Values estimated by a neural network (not first-principles results).

At the ML-r2SCAN+rVV10 with HSE06 band edges level, P63/mmc BN(0001) on Ia-3 La2O3(110) shows a conduction offset (film less substrate) of -0.6 eV.